Estimated by a model fitted to DFT

Within estimated r2SCAN+rVV10, the Mo(110)–Si-terminated RuSi(111) (caesium chloride type) interface (remark: this method has passed no lab check, and failed one on pairs that react) is found to have an interfacial work of separation of 4.3 J/m^2.
Within estimated r2SCAN+rVV10, LaMg3(100) (Fm-3m) on an In(110) (I4/mmm) substrate is found to have an interfacial work of separation of 1.8 J/m^2.
YF3(101) (Pnma) on a Ga2Te5(100) (I4/m) substrate was studied in estimated r2SCAN+rVV10, where its interfacial work of separation equals 0.4 J/m^2.
Within estimated r2SCAN+rVV10, TaN(10-11) (P-62m) on a ScGe2(010) (Cmcm) substrate is found to have an interfacial work of separation of 2.7 J/m^2.
Pm-3m ScRh3(110) on F-43m AlP(110) was studied in estimated r2SCAN+rVV10 (remark: this method failed a lab check: work of separation), where its interfacial work of separation equals 3.4 J/m^2.
Within estimated r2SCAN+rVV10, Ce(111) on B-ended Ta2B(001) (CuAl2 structure) (remark: this method has passed no lab check, and failed one on pairs that react) is found to have an interfacial work of separation of 3.5 J/m^2.
Within estimated r2SCAN+rVV10, Sc3InN(100) (Pm-3m) on an YB2(10-11) (P6/mmm) substrate is found to have an interfacial work of separation of 2.4 J/m^2.
Ru2Si(001) (Pnma) on a Nb5Si3(100) (I4/mcm) substrate was studied in estimated r2SCAN+rVV10, where its interfacial work of separation equals 4.2 J/m^2.
Within estimated r2SCAN+rVV10, P-62m CaAgP(0001) on P63mc CdS(10-10) is found to have an interfacial work of separation of 1 J/m^2.
Within estimated r2SCAN+rVV10, K3OI(100) (Pm-3m) on an InAs(100) (F-43m) substrate is found to have an interfacial work of separation of 1.1 J/m^2.
Cu(110) (Fm-3m) on a ZnTiO3(10-14) (R-3) substrate was studied in estimated r2SCAN+rVV10 (remark: this method failed a lab check: work of separation), where its interfacial work of separation equals 1.2 J/m^2.
Pm-3m NiAl(110) on Pm-3n Nb3Ge(100) was studied in estimated r2SCAN+rVV10, where its interfacial work of separation equals 3.3 J/m^2.
Sn(100) (I41/amd) on a ZnO(0001)A (P63mc) substrate was studied in estimated r2SCAN+rVV10 (remark: this method failed a lab check: work of separation), where its interfacial work of separation equals 1.7 J/m^2.
CrSb(0001) (P63/mmc) on a LiF(100) (Fm-3m) substrate was studied in estimated r2SCAN+rVV10 (remark: this method failed a lab check: work of separation), where its interfacial work of separation equals 0.7 J/m^2.
Within estimated r2SCAN+rVV10, TiRe(100) (Pm-3m) on a Pd3Sn(111) (Pm-3m) substrate is found to have an interfacial work of separation of 3.8 J/m^2.
Within estimated r2SCAN+rVV10, NiB(110) (Cmcm) on a HgCdO2(11-1) (C2/m) substrate (remark: this method failed a lab check: work of separation) is found to have an interfacial work of separation of 1.6 J/m^2.
Within estimated r2SCAN+rVV10, HfZrO4(10-2) (P21) [ferroelectric hafnia (210)] on a CuAlO2(11-20) (P63/mmc) substrate is found to have an interfacial work of separation of 2 J/m^2.
Within estimated r2SCAN+rVV10, P6/mmm AlB2(10-12) on Fm-3m MgO(100) (remark: this method failed a lab check: work of separation) is found to have an interfacial work of separation of 1.2 J/m^2.
Within estimated r2SCAN+rVV10, NbGa3(001) (I4/mmm) on a Hf5Te4(110) (I4/m) substrate is found to have an interfacial work of separation of 1.6 J/m^2.
Nb(110) on TiSi2(001) (C54 structure) was studied in estimated r2SCAN+rVV10 (remark: this method has passed no lab check, and failed one on pairs that react), where its interfacial work of separation equals 4.3 J/m^2.
ScAl3(111) (Pm-3m) on a PtTe(0001) (R-3m) substrate was studied in estimated r2SCAN+rVV10, where its interfacial work of separation equals 1.2 J/m^2.
Within estimated r2SCAN+rVV10, Nb2GaC(10-10) (P63/mmc) on a MgCN2(01-12) (R-3m) substrate (remark: this method failed a lab check: work of separation) is found to have an interfacial work of separation of 0.6 J/m^2.
TaSi2(0001) (P6422) on a LaSeF(10-14) (P63/mmc) substrate was studied in estimated r2SCAN+rVV10 (remark: this method failed a lab check: work of separation), where its interfacial work of separation equals 1.3 J/m^2.
Cu6Sn5(110) (C2/c) on a MgGeP2(110) (I-42d) substrate was studied in estimated r2SCAN+rVV10 (remark: this method failed a lab check: work of separation), where its interfacial work of separation equals 1.4 J/m^2.
GaF3(01-12) (R-3c) on a MnO2(100) (P42/mnm) substrate was studied in estimated r2SCAN+rVV10, where its interfacial work of separation equals 1.2 J/m^2.
PrMg2(110) (Fd-3m) on a ZnSnSb2(110) (I-42d) substrate was studied in estimated r2SCAN+rVV10 (remark: this method failed a lab check: work of separation), where its interfacial work of separation equals 2 J/m^2.
Fm-3m Rb2Se(110) on Pna21 BiInO3(100) was studied in estimated r2SCAN+rVV10, where its interfacial work of separation equals 0.9 J/m^2.
Within estimated r2SCAN+rVV10, Ti2GaN(0001) (P63/mmc) on a Dy(0001) (P63/mmc) substrate is found to have an interfacial work of separation of 3.1 J/m^2.
Within estimated r2SCAN+rVV10, RhSi(111) (P213) on a Li2O(111) (Fm-3m) substrate (remark: this method failed a lab check: work of separation) is found to have an interfacial work of separation of 1.3 J/m^2.
Within estimated r2SCAN+rVV10, Nb5Te4(110) (I4/m) on a Mo(110) (Im-3m) substrate is found to have an interfacial work of separation of 2.2 J/m^2.
Within estimated r2SCAN+rVV10, the Os(0001)–NaTaO3(120) (orthorhombic perovskite type) interface (remark: this method failed a lab check: a work of adhesion's change between two substrates) is found to have an interfacial work of separation of 1.1 J/m^2.
Within estimated r2SCAN+rVV10, the Pb(111)–Y-terminated YB2(0001) (aluminium diboride type) interface (remark: this method has passed no lab check, and failed one on pairs that react) is found to have an interfacial work of separation of 1.8 J/m^2.